Predictions of a model fitted to DFT for known or invented materials (not calculations)

[ML-r2SCAN+rVV10] CuCrP2S6 in P21/c: bulk modulus = 34.9 GPa
[ML-r2SCAN+rVV10] C12H10BiI3N2 in P-1, #2: bulk modulus = 12.7 GPa
[ML-r²SCAN] Sc2NbThC3H in R-3m, #166: bulk modulus = 151 GPa
[ML-r²SCAN] Ba3MnIn3Sn9 in Immm: bulk modulus = 40.4 GPa
[ML-r2SCAN+rVV10] Sc3AsSe in P4/nmm, #129: bulk modulus = 88 GPa
[ML-r²SCAN] LaMnC in P4/nmm, #129: bulk modulus = 75 GPa
[ML-r²SCAN] Pd6Ga2As in P-62m, #189: bulk modulus = 159 GPa
[ML-r2SCAN+rVV10] Th3GaTe4H3Se3 in P-1: bulk modulus = 29.8 GPa
[ML-r²SCAN] K3Er(PO4)2 in P2_1/m, #11: bulk modulus = 63 GPa
[ML-r²SCAN] SrPd2Al5 in P31m, #157: bulk modulus = 77 GPa
[ML-r²SCAN] Mn3MoSb4 in Pm-3m, #221: bulk modulus = 73 GPa
[ML-r²SCAN] ordered Rb0.5Na0.5NO3 in I-42d, #122: bulk modulus = 20.1 GPa
[ML-r²SCAN] Sr5O(PO4)3 in P6_3/m, #176: bulk modulus = 81 GPa
[ML-r²SCAN] MoMn2Co in Fm-3m, #225: bulk modulus = 171 GPa
[ML-r²SCAN] VZn7Cd24Au16O16 in Cm: bulk modulus = 97 GPa
[ML-r2SCAN+U] Na3NbO4 in P2/c, #13: bulk modulus = 77 GPa